Approximate values from a learned model (not calculations).

| crystal | space group | case | theory | remark | result |
|---|---|---|---|---|---|
| non-crystalline Nb0.65Si0.09Se0.26 | - | - | ML-r2SCAN+rVV10 | a learned potential made the glass | density 7.21 g/cm³ |
| In0.0625Al0.9375P/AlAs0.625P0.375 on GaAs(001) | - | - | ML-HSE06 with spin–orbit coupling | this method failed a lab check | hole barrier from the first layer into the second -0.20 eV |
| Sr3In4Sn4(100) surface | Immm | - | ML-r2SCAN | - | surface energy 0.45 J/m² |
| K3TaPo3Se | R3m | - | ML-r2SCAN+rVV10 | - | mean lattice thermal conductivity with one isotope of each element at 300 K by the Boltzmann equation in r2SCAN 0.34 W/(m K) |
| a-SiO2 with a LuNi overlayer | - | - | ML-r2SCAN | a learned potential made the glass; this method failed a lab check | effective work function 3.34 eV |
| Sr3Al2TiO8 | P-3m1 | - | ML-r2SCAN | - | electronic permittivity 3.77 |
| amorphous In72Li24Mo4 oxide | - | - | ML-r2SCAN | a learned potential made the glass | static dielectric constant 15.6 |
| In0.625Al0.375As0.625Sb0.375/AlAs0.0625Sb0.9375 heterojunction, pseudomorphic on GaSb(001) | - | - | ML-HSE06 with spin–orbit coupling | this method failed a lab check | hole barrier from the first layer into the second -0.01 eV |
| K2MgZnF6 | P4/mmm | - | ML-r2SCAN | - | bulk modulus 80 GPa |
| cubic CdS(111)A/cubic LiBr(100) junction | - | - | ML-r2SCAN+rVV10 | this method failed a lab check | work of separation 0.42 J/m² |
| Zr2Tb3Si | R-3m | - | ML-r2SCAN | - | plasma frequency 2.76 eV |
| ZrPdZn2 | F-43m | - | ML-r2SCAN | - | formation energy -0.48 eV per atom |
| YZn3 on Ge(111) | - | - | ML-r2SCAN with HSE06 band edges | this method failed a lab check | electron barrier 0.35 eV |
| Y3ZnTe2(103) surface | Immm | - | ML-RPBE | - | adsorption energy of H by RPBE -0.42 eV |
| CaSn2GeSe4 | P2/m | - | ML-r2SCAN+rVV10 | - | formation energy -0.79 eV per atom |
| SrZnPF | P4/nmm | P-site O, in the growth that favours it most | ML-r2SCAN with HSE06 band edges | further charges may be stable | formation energy with Fermi level in mid gap 1.79 eV |
| amorphous As73Ti27 oxynitride with 33% N | - | - | ML-r2SCAN | a learned potential made the glass | formation energy -1.57 eV/atom |
| amorphous Ge12As6Te33S49 | - | - | ML-r2SCAN with HSE06's shift | a learned potential made the glass; this method failed a lab check | predicted Tauc gap 1.06 eV |
| Bi2TeSe2 | R-3m | neutral Se monovacancy, Se-rich | ML-r2SCAN+rVV10 | - | formation energy 1.93 eV |
| HfV11Si9 | Pnma | neutral Si vacancy, Si-rich | ML-r2SCAN | - | formation energy 2.85 eV |
| Rh(100)–1L-SnSe2 interface | - | - | ML-r2SCAN+rVV10 | - | unrelaxed work of separation 5.18 J/m² |
| diamond(110)/Ir2Si interface | - | - | ML-r2SCAN | - | interface energy 3.86 J/m² |
| Cu2HgTiSe4 | I-42m | Cu-site Ni | an ML model of the study of a defect (r2SCAN, against HSE06's band edges, with one trapped carrier's self-interaction removed) | further charges may be stable | defect's formation energy in mid-gap, under the growth that favours it 0.53 eV |
| gallium niobate | I-4 | - | ML-r2SCAN | - | electronic permittivity 2.51 |
| non-crystalline Si0.32Te0.41S0.27 | - | - | ML-r2SCAN | a learned potential made the glass | static dielectric constant 7.8 |
| non-crystalline tantalum silicon titanium oxynitride (Si/(Ta+Si+Ti) = 0.4, Ti/(Ta+Si+Ti) = 0.05, N/(N+O) = 0.09) | - | - | an ML model of a learned potential | - | density 4.99 g/cm³ |
| LiAgS4O14 | P-1 | - | ML-HSE06 | - | predicted band gap 2.20 eV |
| rhombohedral CaCN2(01-12)/cubic BeS(110) heterointerface | - | - | ML-r2SCAN+rVV10 with HSE06 band edges | - | valence offset (film less substrate) -0.62 eV |
| Rb2TiCl4(010) surface | Pbam | from the bulk band edges | ML-HSE06 | - | ionization energy 3.80 eV |
| RhGa on AlGaN2(000-1) | - | - | ML-r2SCAN with HSE06 band edges | this method failed a lab check | electron barrier 2.26 eV |
| non-crystalline La–H (75 at.% La and 25 at.% H, 1.868 g/cc) | - | - | ML-r2SCAN+rVV10 | a learned potential made the glass | formation energy -0.25 eV/atom |
| non-crystalline yttrium silicon scandium oxynitride (Si/(Y+Si+Sc) = 0.44, Sc/(Y+Si+Sc) = 0.09, N/(N+O) = 0.25) | - | - | an ML model of a learned potential | - | density 4.10 g/cm³ |